According to ML-r2SCAN+rVV10, Au2LuLaO6 in #62 has a B0 of 134 GPa. At the ML-r2SCAN level, AuSn2Bi in Cmcm shows a B0 of 61 GPa. According to ML-PBEsol, Hf5As12Pd6Ni2 in #82 has a B0 of 134 GPa. According to ML-r2SCAN, Ruddlesden-Popper Ru3Sr4O10 in #139 has a B0 of 171 GPa. According to ML-r2SCAN, IrAu2MgC in #123 has a B0 of 169 GPa. At the ML-r2SCAN level, Ti8GaSi2 in C2/m shows a B0 of 125 GPa. According to ML-r2SCAN, Rh21U2B6 in #225 has a B0 of 256 GPa. According to ML-r2SCAN+rVV10, GaSi8As in #160 has a B0 of 92 GPa. According to ML-r2SCAN+rVV10, C14H8Ag2N8 in #2 has a B0 of 21 GPa. At the ML-r2SCAN+rVV10 level, CsFr2N3F3 in #11 shows a B0 of 21 GPa. According to ML-r2SCAN, Fe2Sc3YGe4 in #6 has a B0 of 95 GPa. According to ML-r2SCAN, Cr2Sc3Te4S6O30 in #8 has a B0 of 44 GPa. According to ML-r2SCAN+rVV10, CuFr5O2Se in #123 has a B0 of 20 GPa. At the ML-r2SCAN level, Al12NiGe12Rh3 in #142 shows a B0 of 100 GPa. At the ML-r2SCAN level, Sn4AuAg in #119 shows a B0 of 65 GPa. At the ML-r2SCAN level, Li6AlZn3P5 in Cm shows a B0 of 61 GPa. According to ML-r2SCAN+rVV10, SnLa3PO9 in #4 has a B0 of 116 GPa. According to ML-r2SCAN, Zn7TaNb3 in #63 has a B0 of 150 GPa. According to ML-r2SCAN, Rb3Al9In2Sb3Ir12 in #10 has a B0 of 52 GPa. At the ML-r2SCAN level, Sc2NbC2As in P-3m1 shows a B0 of 171 GPa. At the ML-r2SCAN+rVV10 level, Al8O7P8 in #25 shows a B0 of 77 GPa. According to ML-r2SCAN, Bi5NbTi3Ta2O21 in #15 has a B0 of 115 GPa. At the ML-r2SCAN level, Ta2ScC3 in #12 shows a B0 of 281 GPa. At the ML-r2SCAN level, VNb4TiLa2Si4B6 in #25 shows a B0 of 168 GPa. At the ML-r2SCAN level, ZrCr2B4Bi2 in Immm shows a B0 of 62 GPa. At the ML-r2SCAN level, Zn4LaHf in #160 shows a B0 of 86 GPa. At the ML-r2SCAN level, Ni8Sb6Te13Rh3 in #164 shows a B0 of 86 GPa. At the ML-PBEsol level, Si3Cd3S in #227 shows a B0 of 64 GPa. At the ML-r2SCAN level, Zr2PdAs2 in P63/mmc shows a B0 of 138 GPa. At the ML-r2SCAN+rVV10 level, TcCd3Ir4Sn8Sb16 in I-4 shows a B0 of 75 GPa. According to ML-r2SCAN, La7Sm4GdO18 in Cm has a B0 of 126 GPa. According to ML-r2SCAN, NiGe4P4 in #1 has a B0 of 86 GPa.